Q: What does ML-r2SCAN+rVV10 give for Sr2PdSi [R3m]?
A: The resistivity × MFP along the best axis is 16.4 ×10⁻¹⁶ Ω m².

Q: What does ML-r2SCAN meta-GGA give for Co<sub>21</sub>Si<sub>48</sub>Pt<sub>2</sub>Au [#1]?
A: The resistivity × MFP along the best axis is 17.9 ×10⁻¹⁶ Ω m².

Task: estimate the ML-r2SCAN meta-GGA result for Nb<sub>2</sub>AsPSe<sub>2</sub> [#71].
Answer: resistivity × MFP along the best axis 18.0 ×10⁻¹⁶ Ω m²

Task: estimate the ML-r2SCAN meta-GGA result for Ga<sub>14</sub>ZrBi [#187].
Answer: resistivity × MFP along the best axis 11.3 ×10⁻¹⁶ Ω m²

Q: What does ML-r2SCAN meta-GGA give for Li<sub>4</sub>RuSi [#129]?
A: The resistivity × MFP along the best axis is 15.5 ×10⁻¹⁶ Ω m².

Q: What does ML-r2SCAN meta-GGA give for ZrRh<sub>4</sub>Li<sub>2</sub>Ga [#123]?
A: The resistivity × MFP along the best axis is 11.8 ×10⁻¹⁶ Ω m².

Task: estimate the ML-r2SCAN+U result for VSnO<sub>2</sub> [#139].
Answer: resistivity × MFP along the best axis 9.8 ×10⁻¹⁶ Ω m²

Q: What does ML-r2SCAN meta-GGA give for SrCa<sub>2</sub>Zn<sub>3</sub> [#123]?
A: The resistivity × MFP along the best axis is 11.6 ×10⁻¹⁶ Ω m².

Task: estimate the ML-r2SCAN meta-GGA result for RuZr<sub>2</sub>N<sub>2</sub> [#139].
Answer: resistivity × MFP along the best axis 9.7 ×10⁻¹⁶ Ω m²

Q: What does ML-r2SCAN meta-GGA give for FeNi<sub>3</sub>Ge [#15]?
A: The resistivity × MFP along the best axis is 9.4 ×10⁻¹⁶ Ω m².

Task: estimate the ML-r2SCAN meta-GGA result for YAu<sub>4</sub>In [#65].
Answer: resistivity × MFP along the best axis 13.3 ×10⁻¹⁶ Ω m²

Q: What does ML-r2SCAN meta-GGA give for La<sub>2</sub>AuIn<sub>5</sub> [#63]?
A: The resistivity × MFP along the best axis is 20.9 ×10⁻¹⁶ Ω m².